Calculated results with some random noise added

Formula & Symmetry & Case & Method & Remark & Result \\
\hline
monoclinic zirconia & - & (Sc$_{Zr}$ + Cl$_{O}$) complex & approximate HSE06 & - & E$_{bind}$ (energy released on pairing) for (Cl$_{O}$–Sc$_{Zr}$)$^{-1}$ from Cl$_{O}^{0}$ + Sc$_{Zr}^{-1}$ 0.89 eV \\
monoclinic hafnium oxide & #14 & S$_{O}$ & approximate HSE06 & - & (0/−1) charge transition level above the VBM 5.57 eV \\
3C-SiC & F-43m & B on Si's site next to C on Si's site & approximate HSE06 & - & (+1/0) charge transition level above the VBM 0.42 eV \\
diamond-cubic germanium & #227 & (Si$_{Ge}$ + Al$_{Ge}$) complex & approximate HSE06 & - & E$_{bind}$ (energy released on pairing) for neutral pair from neutral constituents -0.26 eV \\
magnesium oxide (MgO) & #225 & (N$_{O}$ + F$_{O}$) complex & approximate HSE06 & F_O–N_O(+4) may not be converged & E$_{bind}$ (energy released on pairing) for (F$_{O}$–N$_{O}$)$^{+4}$ from F$_{O}^{+1}$ + N$_{O}^{+3}$ -0.92 eV \\
α-calcium fluoride & - & (La$_{Ca}$ + La$_{Ca}$) complex & approximate HSE06 & the host may rearrange around La_Ca–La_Ca(-1); the host may rearrange around La_Ca(-1) & E$_{bind}$ (energy released on pairing) for (La$_{Ca}$–La$_{Ca}$)$^{-1}$ from La$_{Ca}^{-1}$ + La$_{Ca}^{0}$ 1.06 eV \\
beta-gallium oxide & - & (Fe$_{Ga}$ + C$_{O}$) complex & approximate HSE06 & the host may rearrange around C_O–Fe_Ga(+6); C_O–Fe_Ga(+6) may not be converged; C_O(+5) may not be converged & E$_{bind}$ (energy released on pairing) for (C$_{O}$–Fe$_{Ga}$)$^{+6}$ from C$_{O}^{+5}$ + Fe$_{Ga}^{+1}$ 2.27 eV \\
hexagonal gallium nitride & - & (Zn$_{Ga}$ + Mn$_{Ga}$) complex & approximate HSE06 & - & E$_{bind}$ (energy released on pairing) for E$_{F}$ at midgap -0.05 eV \\
hexagonal boron nitride & - & (Si$_{B}$ + Al$_{B}$) complex & approximate HSE06 & - & E$_{bind}$ (energy released on pairing) for (Al$_{B}$–Si$_{B}$)$^{+1}$ from Al$_{B}^{0}$ + Si$_{B}^{+1}$ 0.01 eV \\
gold (Au) & #225 & Pt–vacancy pair moving on the Au sublattice, fcc & approximate r2SCAN & - & migration energy (E$_{m}$) for three-dimensional transport 1.07 eV \\
hexagonal germanium dioxide & - & (Va$_{O}$ + Va$_{Ge}$) complex & approximate HSE06 & the host may rearrange around v_Ge–v_O(-4); v_Ge–v_O(-4) may not be converged; v_Ge–v_O can rearrange into a lower defect; v_Ge(-4) may not be converged; v_Ge can rearrange into a lower defect & E$_{bind}$ (energy released on pairing) for (Va$_{Ge}$–Va$_{O}$)$^{-4}$ from Va$_{Ge}^{-4}$ + Va$_{O}^{0}$ 1.87 eV \\
Si3N4 & P63/m & Li migration by the interstitial mechanism, β-phase, charge +1 & approximate r2SCAN & - & migration energy along [0 0 1] 0.69 eV \\